Within ML-r²SCAN+rVV10, monoclinic C12H11ClN2O3 (space group P2_1, No. 4) is found to have a G-modulus of 5.6 GPa.

A (102)-oriented surface of orthorhombic MnCd6Bi3Sb3Pd (space group Pbcm, No. 57) was studied in ML-DFT (r2SCAN), where its surface energy equals 0.47 J/m².

Within ML-DFT (r2SCAN), a (130)-oriented surface of orthorhombic Sc6GaSi2 (space group Immm, No. 71) is found to have a surface energy of 1.47 J/m².

Within ML-hybrid DFT (HSE06), monoclinic TbYO3 (space group C2, No. 5) is found to have an optical permittivity ε_opt of 3.57.

Zn2Sc2O5 (space group Pca21) (temperature: 300) was studied in ML-DFT (r2SCAN), where its isotopically pure average lattice thermal conductivity at 300 K (r2SCAN, BTE) equals 6.1 W/m·K.

the Ga3Ir/zirconia interface, with 7 interfacial O atoms per nm² was studied in ML-DFT (r2SCAN) (remark: a learned potential made the glass; this method failed a lab check), where its effective gate work function φm,eff equals 4.42 eV.

Within ML-r²SCAN+rVV10 with HSE06 band edges, nickel monoaluminide (110)/zinc tungstate (010) is found to have a Schottky barrier to the conduction band of 0.41 eV.

Within ML-r²SCAN with HSE06's shift, amorphous germanium-selenium-sulfur (31 at.% Ge, 27 at.% Se and 42 at.% S) (remark: a learned potential made the glass; this method failed a lab check) is found to have a predicted band gap energy by the Tauc method of 1.93 eV.

monoclinic K2Cu2TeO6 (space group C2/m, No. 12) was studied in ML-r²SCAN and HSE06, where its static εr equals 8.0.

tetragonal Rh2Pd6Zn6Te (space group P4mm, No. 99) was studied in ML-hybrid DFT (HSE06), where its predicted bandgap energy equals 0.00 eV.

monoclinic Ba(SeCN)Cl (space group P2_1/m, No. 11) was studied in ML-DFT (r2SCAN), where its static εr equals 7.2.

monoclinic Be3TeSe2O4 (space group P2_1, No. 4) was studied in ML-r²SCAN+rVV10, where its ΔEf equals -1.86 eV/atom.

Fe(110) on NaTaO3(120) (orthorhombic perovskite structure) was studied in ML-r²SCAN+rVV10 (remark: this method failed a lab check), where its ideal work of separation (W_sep) equals 1.42 J/m².

Within ML-r²SCAN+rVV10 with HSE06 band edges, a film of Zr2InN (0001) on monoclinic hafnium oxide (10-1) (remark: this method failed a lab check) is found to have a Schottky barrier to the conduction band of 1.11 eV.

Within ML-RPBE, a (111)-oriented surface of cubic RuRh3 (space group Pm-3m, No. 221) is found to have a DFT-RPBE adsorption energy E_ads of O of 0.34 eV.

ZnBe2S3 (space group Fdd2) (at 300 K) was studied in ML-r²SCAN+rVV10, where its isotopically pure κph equals 20.8 W/m·K.

Within ML-DFT (r2SCAN), the crystalline NiW/zirconia interface (remark: a learned potential made the glass) is found to have an unrelaxed interfacial separation energy per unit area of 3.09 J/m².

Within ML-r²SCAN+rVV10, two-layer VLiP2S6 (remark: this method failed a lab check) is found to have an interfacial work of separation of 0.236 J/m².

orthorhombic Hf4Zn2InAg8Ru15 (space group Cmm2, No. 35) was studied in ML-DFT (r2SCAN), where its Drude plasma energy ħΩ_p equals 3.30 eV.

amorphous Te69Y31 oxide was studied in ML-r²SCAN+rVV10 (remark: a learned potential made the glass), where its energy of formation equals -1.89 eV/atom.

amorphous SiO2/HfO2 with an oxide layer of 75% Ga and 25% Ge was studied in ML-DFT (r2SCAN) (remark: a learned potential made the glass; this method failed a lab check; the HfO2 is largely crystalline), where its ΔVT equals 0.111 V.

a-Si36.7Mg7O8.5N47.9 was studied in ML-r²SCAN+rVV10 (remark: a learned potential made the glass), where its elastic modulus (E) equals 217 GPa.

monoclinic Ba5ZnO6 (space group C2/m, No. 12) was studied in ML-r²SCANh (remark: without LO-TO splitting), where its maximum zone-center phonon frequency (no LO-TO splitting) equals 505 cm^-1.

PdBi2/monolayer MoSSe (Se side down) was studied in ML-r²SCAN+rVV10, where its unrelaxed separation energy per unit area equals 0.35 J/m².

Within ML-r²SCAN with hybrid band edges, Ti2Sc2O7 deposited on gallium nitride (remark: a learned potential made the glass; this method failed a lab check) is found to have a CBO (Ti2Sc2O7 relative to GaN) of 1.00 eV.

Ca3ThMg4Bi4Sb2 (space group P1) was studied in ML-DFT (r2SCAN), where its G-modulus equals 25.6 GPa.

Within ML-hybrid DFT (HSE06), Mg3TiO5 (space group Pmc21) is found to have an optical permittivity ε_opt of 3.65.

Within ML-r²SCAN+rVV10 with HSE06 band edges, a film of nickel disilicide (110) on scandium(III) sulfide (001) (remark: this method failed a lab check) is found to have a Schottky barrier to the conduction band of 0.32 eV.

PdBi2/monolayer germanium selenide was studied in ML-r²SCAN+rVV10, where its unrelaxed separation energy per unit area equals 0.45 J/m².

Within ML-DFT (r2SCAN), the (010) surface of Ag7Ir4 (space group P-1) is found to have a surface energy of 1.11 J/m².

Al2CS (space group P-3m1) was studied in ML-r²SCAN+rVV10 (remark: without LO-TO splitting), where its maximum zone-center phonon frequency (no LO-TO splitting) equals 780 cm^-1.

Within ML-DFT (r2SCAN), orthorhombic Zr22GaBi11Pt2 (space group Amm2, No. 38) is found to have a ΔEf of -0.56 eV/atom.